Neural-network predictions for known or invented materials (not simulated directly).

MgSe2 [Pa-3], N incorporated on the Se sublattice by ML-HSE (remark: further charges may be stable) → transition level above valence band (0/-1) 0.5 eV
InPS4 [I-4], Mn incorporated on the In sublattice by ML-r²SCAN with HSE06 band edges (remark: further charges may be stable) → transition level above valence band (0/-1) 1.2 eV
C16H8F2N2O2 [P2_1/c], S incorporated on the F sublattice by ML-r²SCAN+rVV10 with HSE06 band edges (remark: further charges may be stable) → transition level above valence band (0/-1) 2.0 eV
CuScSnS3 [Pnma], interstitial H by ML-HSE (remark: further charges may be stable) → transition level above valence band (0/-1) 1.2 eV
KS2O3 [Cc], F on O's site by ML-HSE (remark: further charges may be stable) → transition level above valence band (0/-1) 2.6 eV
B4C [R-3m], B vacancy by ML-r²SCAN with HSE06 band edges (remark: further charges may be stable) → transition level above valence band (0/-1) 1.4 eV
Ga2TeS2 [Cc], N incorporated on the Te sublattice by ML-r²SCAN+rVV10 with HSE06 band edges (remark: further charges may be stable) → transition level above valence band (0/-1) 0.2 eV
LiBa2ReN4 [P2_1/m], Mo incorporated on the Re sublattice by ML-r²SCAN with HSE06 band edges (remark: further charges may be stable) → transition level above valence band (0/-1) 0.9 eV
GaAlN2 [P3m1], Cr incorporated on the Ga sublattice by ML-HSE (remark: further charges may be stable) → transition level above valence band (0/-1) 3.5 eV
Ba2Y2O5 [C2/m], Ca incorporated on the Ba sublattice by ML-r²SCAN with HSE06 band edges (remark: further charges may be stable) → transition level above valence band (0/-1) 4.4 eV
Ca2(BO3)F [Pnma], Be on B's site by ML-HSE (remark: further charges may be stable) → transition level above valence band (0/-1) 1.2 eV
alpha-CdP2, C incorporated on the P sublattice by ML-r²SCAN with HSE06 band edges (remark: further charges may be stable) → transition level above valence band (0/-1) 0.5 eV
Cd4TeSe3 [Pmm2], Na incorporated on the Cd sublattice by ML-HSE (remark: further charges may be stable) → transition level above valence band (0/-1) 0.1 eV
NdAgCl4 [P-1], S incorporated on the Cl sublattice by ML-r²SCAN+rVV10 with HSE06 band edges (remark: further charges may be stable; 4f levels left out) → transition level above valence band (0/-1) 1.4 eV
BaSnF6 [R-3], Ho on Ba's site by ML-r²SCAN with HSE06 band edges (remark: further charges may be stable; 4f levels left out) → transition level above valence band (0/-1) 6.2 eV
Zn5FeMoO8F3 [P1], S incorporated on the O sublattice by ML-DD-RSH-CAM (remark: further charges may be stable) → transition level above valence band (0/-1) 4.5 eV